Surrogate-model predictions

Formula; Space group; System; Method; Remark; Result
w-AlN; -; La_Al-V_N complex; ML-predicted HSE06; -; binding energy (positive if they attract) (La_Al(0) + v_N(-1) → La_Al–v_N(-1)) 2.11 eV
cubic ZnSe; -; complex of Na at a Zn site and an extra, interstitial Fe atom; ML-estimated HSE06; -; defect-pair binding energy for Na_Zn(-1) + Fe_i(0) → Na_Zn–Fe_i(-1) 0.19 eV
cubic BN; -; nearest-neighbour configuration of one H atom in an interstitial position and an interstitial Cl atom; estimated HSE06; -; E_B (neutral) 2.65 eV
bulk 2H-WSe2; -; Sn in interstitial configuration carrying total charge +2; ML-predicted r2SCAN; -; diffusion barrier 1.47 eV
Al2O3; -; Ta in interstitial configuration with charge +3, θ-phase; ML-predicted HSE06; -; diffusion barrier 1.8 eV
silicon; -; Si-site Nb with an adjacent Si vacancy, q = +1; estimated HSE06; -; hopping barrier for long-range diffusion 1.97 eV
HfZrO4; Pc; interstitially diffusing Ta [+2], ordered ferroelectric; ML-HSE06; -; rate-limiting migration barrier 2.47 eV
α-quartz SiO2; -; As on Si's site next to interstitial Li; ML-HSE06; -; binding energy for E_F pinned at the conduction band's bottom 0.74 eV
Cu2O; Pn-3m; substitutional C on the O site paired with an interstitial Cl atom at nearest-neighbour distance; ML-estimated HSE06; shallow levels aren't counted; E(+1/0) − E_VBM 0.58 eV
bixbyite Y2O3; -; first-neighbour pair formed by one O atom in an interstitial position and a single Sr atom replacing Y; ML-HSE06; -; binding energy (Fermi level at the conduction band's bottom) -0.38 eV
C; -; -1 state of Te substituting C and migrating via a C vacancy, diamond-cubic; ML-predicted r2SCAN; -; migration barrier 9.6 eV
4H-SiC; -; Na atom at an interstitial site beside Ga substituting for C; ML-predicted HSE06; -; binding energy (positive if they attract) (Ga_C(+1) + Na_i(+1) → Ga_C–Na_i(+2)) 0.09 eV